Machine-learning estimates, not calculations

With surrogate HSE06, we obtain for Al occupying one C site in the first coordination shell of an extra N atom between lattice sites in diamond (remark: shallow levels aren't counted) a transition level below conduction band (-1/-2) of 1.15 eV. With estimated HSE06, we obtain for migration of interstitial molybdenum in InGaAs2 [P-4m2] (ordered zinc-blende, charge +3) a rate-limiting migration barrier of 1.33 eV. Calculations on the 1NN complex of Si at a site normally held by Sn with an extra H atom between lattice sites in rutile SnO2 with estimated HSE06 yield a complex binding energy, Si_Sn(+1) + H_i(+1) → Si_Sn–H_i(+2) of 0.03 eV. Calculations on diffusing Ag interstitials, q = +1 in ZrO2 (tetragonal) with estimated r2SCAN yield a migration barrier of 1.64 eV. With surrogate HSE06, we obtain for Sc on the Si sublattice next to one Ta atom in place of a host C atom in 4H-SiC an association energy for Sc_Si(-1) + Ta_C(0) → Sc_Si–Ta_C(-1) of 0.57 eV. With surrogate HSE06, we obtain for the Ca_In-Na_i complex in zinc-blende InP [F-43m] a defect-pair binding energy for Ca_In(-1) + Na_i(+1) → Ca_In–Na_i(0) of 0.43 eV. Calculations on the Se_N-F_i pair in cubic BN with ML-predicted HSE06 yield a complex binding energy for total charge 0 of 1.23 eV. Calculations on vacancy-assisted N on Ag sites (with V_Ag) in Ag (fcc) with ML-r2SCAN yield a migration barrier of 0.68 eV. With surrogate HSE06, we obtain for Pt on Si's site next to interstitial Si in diamond cubic Si a binding energy (positive if they attract) (Fermi level at the conduction band's bottom) of 2.38 eV. Calculations on one Na atom in place of a host In atom and one Cl atom in place of a host O atom on neighbouring sites in bixbyite In2O3 [Ia-3] with ML-predicted HSE06 yield a charge-neutral pair binding energy of 2.87 eV. With estimated HSE06, we obtain for Sc at a Si site paired with an O atom at an interstitial site in low quartz (SiO2) (remark: shallow levels aren't counted) a transition level above valence band (+2/+1) of 0.44 eV. Calculations on the 1NN complex of Be occupying one Mo site with N at a site normally held by S in molybdenite (MoS2) [P63/mmc] with ML-predicted HSE06 (remark: shallow levels aren't counted) yield a 0/-1 level below the conduction band minimum of 1.27 eV. With ML-estimated HSE06, we obtain for B on the Al sublattice and a single Al vacancy on neighbouring sites in α-Al2O3 [R-3c] an association energy for B_Al(0) + v_Al(-1) → B_Al–v_Al(-1) of 1.16 eV. Calculations on the Li_Zn-Sn_Zn complex in zinc-blende ZnSe [F-43m] with ML-predicted HSE06 yield a binding energy (positive if they attract) (Li_Zn(-1) + Sn_Zn(0) → Li_Zn–Sn_Zn(-1)) of 0.13 eV. Calculations on a Zr atom occupying a Hf site next to an extra, interstitial Cr atom in HfO2 [Pca21] with ML-predicted HSE06 yield a fixed-charge binding energy for Zr_Hf(0) + Cr_i(0) → Zr_Hf–Cr_i(0) of 0.1 eV. Calculations on the 1NN complex of Mn substituting for Al with C at a site normally held by N in wurtzite AlN [P63mc] with ML-estimated HSE06 (remark: shallow levels aren't counted) yield an energy of the 0/-1 transition above the valence band top of 2.3 eV. With ML-HSE06, we obtain for the first-neighbour pair formed by an interstitial Ce atom and a single Mg atom replacing Ce in fluorite CeO2 a charge-conserving binding energy for Mg_Ce(-2) + Ce_i(+3) → Mg_Ce–Ce_i(+1) of 2.06 eV. With estimated r2SCAN, we obtain for interstitially diffusing Be [+2] in Cu2O (cuprite) an energy barrier for diffusion (excluding formation) of 0.59 eV. Calculations on Cr interstitial with charge +2 in TiO2 (rutile) with ML-predicted r2SCAN yield a migration barrier of 1.17 eV. With ML-predicted HSE06, we obtain for a nearest-neighbor pair of an extra, interstitial O atom and P at a S site in sphalerite (ZnS) (remark: shallow levels aren't counted) a transition level above valence band (+1/0) of 0.89 eV. Calculations on the -2 state of interstitial O in germanium with ML-predicted r2SCAN yield a migration barrier of 1.32 eV. With ML-predicted HSE06, we obtain for a vacancy of Ga next to interstitial Ni in β-Ga2O3 a binding energy of the neutral pair of 6.32 eV. With surrogate HSE06, we obtain for Be on Ga's site next to interstitial N in wurtzite GaN [P63mc] a charge-conserving binding energy for Be_Ga(0) + N_i(+1) → Be_Ga–N_i(+1) of 2.21 eV. With ML-predicted r2SCAN, we obtain for interstitial W in the 0 charge state in Si2N2O [Cmc21] (orthorhombic) a migration barrier of 0.92 eV. With ML-HSE06, we obtain for the -1 state of the P interstitial in GaSb (zinc-blende) a diffusion barrier of 0.88 eV. Calculations on mobile interstitial Co in the +3 charge state in ZnO (wurtzite) with ML-HSE06 yield a migration barrier of 1.27 eV. With ML-estimated r2SCAN, we obtain for the S_O–V_O complex, q = 0 in Sc2O3 (bixbyite) a migration energy of 3.61 eV. With estimated HSE06, we obtain for a complex of Sb substituting for Hf and Sr in place of one Hf atom in HfZrO4 [Pc] (an ordered alloy) (remark: shallow levels aren't counted) a -1/-3 level relative to the VBM of 4.22 eV. With ML-predicted HSE06, we obtain for an iron atom occupying a gallium site next to substitutional lutetium on the gallium sublattice in zinc-blende GaAs [F-43m] a binding energy of the neutral pair of 0.09 eV.